# Output of a DFT surrogate for materials that may not exist (not calculations)

HgSn$_{2}$Br$_{6}$ [C2/m] / ML-r2SCAN+rVV10 / ΔH$_{f}$ -0.72 eV atom⁻¹
AcCoSbO$_{6}$ [P4$_{2}$nm] / ML-HSE / ΔH$_{f}$ -1.81 eV atom⁻¹